# Machine-learning estimates for materials that may not exist (not calculations)

monolayer SnS2 on Nb(110) / ML-r²SCAN+rVV10 with HSE06 band edges (remark: this method failed a lab check) / electron Schottky barrier 1.1 eV
1L WSe<sub>2</sub> in contact with Ru(10-11) / ML-r²SCAN+rVV10 with HSE06 band edges (remark: this method failed a lab check) / electron Schottky barrier 0.9 eV
monolayer BiOI on TaN(110) / ML-r²SCAN+rVV10 with HSE06 band edges (remark: this method failed a lab check) / electron Schottky barrier -0.7 eV
1L MoTe<sub>2</sub> in contact with NiSi<sub>2</sub>(110) / ML-r²SCAN+rVV10 with HSE06 band edges (remark: this method failed a lab check) / electron Schottky barrier 0.8 eV
1L GaSe in contact with PtTe / ML-r²SCAN+rVV10 with HSE06 band edges (remark: this method failed a lab check) / electron Schottky barrier 1.4 eV
1L WSSe (Se side down) in contact with IrTe<sub>2</sub> / ML-r²SCAN+rVV10 with HSE06 band edges (remark: this method failed a lab check) / electron Schottky barrier 1.4 eV
monolayer GaTe on Ni(110) / ML-r²SCAN+rVV10 with HSE06 band edges (remark: this method failed a lab check) / electron Schottky barrier 0.7 eV
monolayer HfSe2 on PtTe / ML-r²SCAN+rVV10 with HSE06 band edges (remark: this method failed a lab check) / electron Schottky barrier 0.3 eV
1L PdSe<sub>2</sub> in contact with Ag(111) / ML-r²SCAN+rVV10 with HSE06 band edges (remark: this method failed a lab check) / electron Schottky barrier 0.7 eV
monolayer PdS2 on Ga(010) / ML-r²SCAN+rVV10 with HSE06 band edges (remark: this method failed a lab check) / electron Schottky barrier 0.6 eV
monolayer WSSe (S side down) on TaN(100) / ML-r²SCAN+rVV10 with HSE06 band edges (remark: this method failed a lab check) / electron Schottky barrier 0.4 eV
monolayer WSSe (S side down) on Nb2CS2 / ML-r²SCAN+rVV10 with HSE06 band edges (remark: this method failed a lab check) / electron Schottky barrier 1.5 eV